Please note that all values here are machine-learned estimates of the indicated method's results, not actual calculations or measurements. Some random noise has been added.

The binding energy (separated minus paired, all defects neutral) obtained with ML-HSE06 for the nearest-neighbour pair of one N atom in an interstitial position and substitutional As on the Se site in bulk 2H-WSe2 is about -0.11 eV.
Density functional theory with ML-r2SCAN+rVV10 puts the work of adhesion (energy per area to part the interface into relaxed surfaces, leaving the impurity where the energy is lower) for TiN(001) on molybdenum disilicide-type WSi2(001) with a sheet density of 7.3e14 H atoms per cm² between them (remark: this method has passed no lab check, and failed one on pairs that react) at 1.56 J/m².
With exchange and correlation described by ML-HSE06, the neutral-interstitial binding energy for the complex formed when a single Pt interstitial joins the SbV complex in silicon is about 4.0 eV.
Entry for germanium containing a single Fe atom replacing Ge and substitutional vanadium as nearest neighbours: ML-HSE06 neutral-state binding energy = 2.3 eV.
In ML-r2SCAN, the interface segregation energy associated with the vanadium interstitial at the ZrSi/Ge(110) interface (remark: an idealized interface) is -3.02 eV.
The ML-HSE06 number for the binding energy (neutral pair relative to its separate neutral parts, positive if bound) of a pair of adjacent defects in quartz-type GeO2 comprising Nb on the Ge sublattice and Hf substituting for Ge is 0.59 eV.
Within ML-HSE06, the neutral-pair binding energy for a pair of adjacent defects in hexagonal La2O3 comprising Sb at a site normally held by O and an extra Al atom between lattice sites comes to 3.65 eV.
In this work, the binding energy (energy released when two neutral defects form a neutral pair) for Ru substituting for In in the first coordination shell of the Nb interstitial in zinc-blende InP at the ML-HSE06 level is 1.82 eV.
The ML-r2SCAN prediction for the interfacial segregation energy (energy at the preferred interface site, taking the semiconductor interior as zero) of P on the Si sublattice placed at the SrSi (relaxed from COD 1538529)-on-SiGe(110) interface (remark: an idealized interface) is about -1.55 eV.
ML-r2SCAN+rVV10 | Ir(111) in contact with ZrO2(111) (baddeleyite structure) across an interface containing 10.1 Cl atoms per square nanometre (remark: this method failed a lab check: a work of adhesion's change between two substrates) | relaxed separation work | about 0.36 J/m2
Modelling the Ru_i defect at the plane of contact between AuGa and SiGe(110) (remark: an idealized interface) with ML-r2SCAN, one finds that the segregation energy (final minus initial energy as the dopant leaves the semiconductor interior for the best interface site) is about -1.8 eV.
[ML-HSE06] The pairwise binding energy for a complex of a single Au interstitial and Zr at a site normally held by Ca at nearest-neighbour separation in fluorite CaF2 (remark: all defects neutral) is about 3.7 eV.
Going by ML-HSE06, the neutral-pair binding energy (positive when the pair is more stable than its separate neutral parts) for quartz-type GeO2 with a vacancy left by a missing Ge atom sitting right next to one Cr atom in place of a host Ge atom should be 3.46 eV.
Here the neutral-pair binding energy for a pair of adjacent defects in tetragonal SrTiO3 comprising an extra Sc atom between lattice sites and the Ag interstitial is given by ML-HSE06 as about 0.2 eV.
With the ML-HSE06 functional, the pair binding energy for the Be_Si substitutional defect and interstitial B on neighbouring sites in α-quartz SiO2 (remark: all defects neutral) works out to 9.3 eV.
ML-r2SCAN | the Mo_i defect at the interface between amorphous La0.8Si0.2O1.6 and Si(001) (remark: an idealized interface; a learned potential made the glass) | segregation energy (dopant energy at the best interface site minus that inside the semiconductor) | 0.09 eV
In the case of Mo at an interstitial site where amorphous Y0.8Sr0.2O1.4 meets Si(001) (remark: an idealized interface; a learned potential made the glass), the bulk-to-interface transfer energy (dopant energy at the best interface site minus that in the semiconductor) from ML-r2SCAN is 0.3 eV.
